Surrogate-model predictions

compound, symmetry, case, functional, migration barrier [eV]
Hf1 O2, Pca2_1, "Be–vacancy pair moving on the Hf sublattice, polar orthorhombic, -6 charge state", ML-estimated r²SCAN, 1.91
BN, P63/mmc, "Lu migration by the interstitial mechanism, hexagonal, charge +3", surrogate HSE06, 0.74
Hf1 O4 Si1, I4_1/amd, "Mo_i diffusion, zircon-type, +1 charge state", ML-predicted r²SCAN, 0.9
O1 Zn1, P6_3mc, "Fe–vacancy pair moving on the Zn sublattice, wurtzite, -3 charge state", surrogate HSE06, 1.02
Mg1 O1, Fm-3m, "Nb–vacancy pair moving on the Mg sublattice, rock-salt, +1 charge state", estimated HSE06, 3.54
Ge, Fd-3m, "Lu_i diffusion, diamond-cubic, +3 charge state", ML-predicted r²SCAN, 1.26
O2 Zr1, P4_2/nmc, "Cl–vacancy pair moving on the O sublattice, tetragonal, +1 charge state", ML-r²SCAN, 2.42
SiC, P63mc, "H migration by the vacancy mechanism, 4H, on C's site, paired with a vacancy of C, charge -1", ML-predicted HSE06, 2.97
Si2N2O, Cmc21, "Mo migration by the interstitial mechanism, orthorhombic, charge 0", ML-r²SCAN, 0.74
Be1 O1, P6_3mc, "Sc_i diffusion, wurtzite, +3 charge state", estimated HSE06, 1.91
InGaZnO4, P2/m, "Sr migration by the interstitial mechanism, ordered crystalline, charge +2", ML-estimated HSE06, 1.28
As1 Ga1, F-43m, "Nb–vacancy pair moving on the Ga sublattice, zinc-blende, -1 charge state", ML-r²SCAN, 2.01
As2 Ga1 In1, P-4m2, "Mo_i diffusion, ordered zinc-blende, +3 charge state", ML-estimated r²SCAN, 1.23
GeO2, P42/mnm, "N migration by the interstitial mechanism, rutile, charge +3", estimated r²SCAN, 1.1
Co, P6_3/mmc, "S–vacancy pair moving on the Co sublattice, hcp", ML-predicted r²SCAN, 0.82
Cd1 Te1, F-43m, "Be_i diffusion, zinc-blende, +2 charge state", ML-estimated HSE06, 0.74
In1 P1, F-43m, "Re–vacancy pair moving on the In sublattice, zinc-blende, +1 charge state", ML-r²SCAN, 2.22
AlAs, F-43m, "P migration by the interstitial mechanism, zinc-blende, charge +1", surrogate r²SCAN, 0.78